Sr15Ti16SnO48 (strontium titanium tin oxide) (Fmm2, orthorhombic)
functional: ML-GW (G₀W₀@r²SCAN)
predicted energy gap: 3.0 eV

Er7Zr2AlSb8Pt9 (F-43m, cubic)
functional: ML-HSE06
remark: 4f levels left out
predicted energy gap: 1.0 eV